ML-r²SCAN with HSE06 band edges gives Y5Si3 deposited on AlGaN2(0001) (remark: this method failed a lab check) an electron barrier of 0.71 eV.
ML-r²SCAN with HSE06 band edges predicts that Pd2Ga deposited on diamond(110) (remark: this method failed a lab check) has an electron barrier of 4.09 eV.
ML-r²SCAN with HSE06 band edges predicts that RhGa on Ge(111) (remark: this method failed a lab check) has an electron barrier of 0.65 eV.
ML-r²SCAN with HSE06 band edges predicts that LaSn3 deposited on 6H-SiC(0001) (remark: this method failed a lab check) has an electron barrier of 1.05 eV.
ML-r²SCAN with HSE06 band edges predicts that MnCoSi on β-Ga2O3(100) (remark: this method failed a lab check) has an electron barrier of 0.30 eV.
ML-r²SCAN with HSE06 band edges gives PtGe on F-terminated diamond(001) (remark: this method failed a lab check) an electron barrier of 1.71 eV.
ML-r²SCAN with HSE06 band edges predicts that ScSe deposited on ZnO(0001) (remark: this method failed a lab check) has an electron barrier of -0.28 eV.
ML-r²SCAN with HSE06 band edges gives YNi on CdS(000-1) (remark: this method failed a lab check) an electron barrier of 0.00 eV.
ML-r²SCAN with HSE06 band edges predicts that NbH2 deposited on InGaAs2(110) (remark: this method failed a lab check) has an electron barrier of -0.19 eV.
ML-r²SCAN with HSE06 band edges predicts that ZrNi2Ga deposited on c-BN(110) (remark: this method failed a lab check) has an electron barrier of 2.83 eV.
ML-r²SCAN with HSE06 band edges predicts that ErBi on AlAs(110) (remark: this method failed a lab check; 4f levels left out) has an electron barrier of 0.84 eV.
ML-r²SCAN with HSE06 band edges predicts that NbIr on AlN(10-10) (remark: this method failed a lab check) has an electron barrier of 2.80 eV.
ML-r²SCAN with HSE06 band edges gives Pd2B deposited on Ge(110) (remark: this method failed a lab check) an electron barrier of 0.58 eV.
ML-r²SCAN with HSE06 band edges gives Ni3Si deposited on ZnO(000-1) (remark: this method failed a lab check) an electron barrier of -0.21 eV.
ML-r²SCAN with HSE06 band edges gives Ta3Sn deposited on Si(110), with Te segregation (remark: this method failed a lab check) an electron barrier of 0.25 eV.
ML-r²SCAN with HSE06 band edges predicts that Rh2Ge on ZnO(000-1) (remark: this method failed a lab check) has an electron barrier of 0.12 eV.
ML-r²SCAN with HSE06 band edges predicts that PtAl2 deposited on Ga2AsP(001) (remark: this method failed a lab check) has an electron barrier of 1.16 eV.
ML-r²SCAN with HSE06 band edges gives ScIr deposited on N-terminated diamond(100) (remark: this method failed a lab check) an electron barrier of 3.51 eV.
ML-r²SCAN with HSE06 band edges predicts that VNi2Ga on GaSb(110) (remark: this method failed a lab check) has an electron barrier of 0.21 eV.
ML-r²SCAN with HSE06 band edges predicts that Ta deposited on SiGe(110) (remark: this method failed a lab check) has an electron barrier of 0.62 eV.
ML-r²SCAN with HSE06 band edges predicts that WN on Si(110) (remark: this method failed a lab check) has an electron barrier of 0.31 eV.
ML-r²SCAN with HSE06 band edges predicts that LaSe deposited on Ge(100) (remark: this method failed a lab check) has an electron barrier of 0.64 eV.
ML-r²SCAN with HSE06 band edges gives MoRh3 deposited on Cd2SeTe(001) (remark: this method failed a lab check) an electron barrier of 0.21 eV.
ML-r²SCAN with HSE06 band edges predicts that HfSn deposited on Si(100), with In segregation (remark: this method failed a lab check) has an electron barrier of 0.35 eV.
ML-r²SCAN with HSE06 band edges predicts that RuSb deposited on c-BN(110) (remark: this method failed a lab check) has an electron barrier of 3.03 eV.
ML-r²SCAN with HSE06 band edges gives PdSn3 deposited on Si(111), with Pd segregation (remark: this method failed a lab check) an electron barrier of 0.64 eV.
ML-r²SCAN with HSE06 band edges predicts that Zr5Si3 on AlGaN2(10-10) (remark: this method failed a lab check) has an electron barrier of 1.56 eV.
ML-r²SCAN with HSE06 band edges predicts that YRh2 deposited on AlAs(001) (remark: this method failed a lab check) has an electron barrier of 0.61 eV.
ML-r²SCAN with HSE06 band edges gives BaGe6 on AlAs(110) (remark: this method failed a lab check) an electron barrier of 0.96 eV.
ML-r²SCAN with HSE06 band edges gives NbPt2 deposited on BeTe(110) (remark: this method failed a lab check) an electron barrier of 1.84 eV.
ML-r²SCAN with HSE06 band edges predicts that FeAl deposited on Si(110), with Li segregation (remark: this method failed a lab check) has an electron barrier of 0.37 eV.
ML-r²SCAN with HSE06 band edges predicts that Nb3Os on α-Ga2O3(0001) (remark: this method failed a lab check) has an electron barrier of 0.35 eV.